| Crystal | Symmetry | Case | Theory | Remark | Result |
|---|---|---|---|---|---|
| Ba6BiAs2P | #14 | - | ML-HSE06 | - | estimated band gap 1.15 eV |
| SiO2/HfO2 (amorphous, oxide dipole layer with Dy/C = 75/25) | - | - | ML-r2SCAN | a learned potential made the glass; this method failed a lab check; the HfO2 is largely crystalline | threshold shift -0.379 V |
| KAl4InBiSb4 | #2 | - | ML-r²SCAN+rVV10 | - | mean lattice thermal conductivity with one isotope of each element at 300 K by the Boltzmann equation in r2SCAN 1.70 W/(m K) |
| AuAl2Cr3Se8 | #160 | 300 K | ML-r2SCAN | - | isotopically pure lattice thermal conductivity 2.39 W/(m K) |
| YNa2N4 | Pnma | (001) surface | ML-r2SCAN | - | work function 2.24 eV |
| FePdAs2Se2 | P21 | - | ML-r2SCAN | - | hole mass 1.44 m_e |
| MgCoVO(AsO4)2 | Pnma | - | ML-r²SCAN+U | - | formation energy -1.92 eV per atom |
| Na4GeS4 | #114 | - | ML-HSE06 | - | estimated band gap 3.61 eV |
| Pnma Pd3B(001) on Cmc21 Bi2SiO5(110) | - | - | ML-r²SCAN+rVV10 | this method failed a lab check | work of separation 1.31 J/m² |
| CuLiSe3P | #82 | - | ML-r2SCAN | - | estimated band gap 0.29 eV |
| crystalline titanium carbide in contact with a-ZrO2, interfacial oxygen 2 nm⁻² | - | - | ML-r2SCAN | a learned potential made the glass; this method failed a lab check | effective work function 3.58 eV |
| La2LuB3N6 | P-1 | (001) surface | ML-r²SCAN+rVV10 | - | ionization energy 3.71 eV |
| interface between gallium(010) and zinc blende-structured silicon carbide (110) | - | - | ML-r²SCAN+rVV10 with HSE06 band edges | - | electron barrier 0.59 eV |
| Co7P4 | #187 | - | ML-r2SCAN | - | estimated band gap 0.00 eV |
| Ca7Ti8GeO24 | I-4m2 | - | ML-r2SCAN | - | electronic permittivity by r2SCAN 5.51 |
| Hg2SbF6 | P-1 | - | ML-r²SCAN+rVV10 | - | estimated band gap 0.00 eV |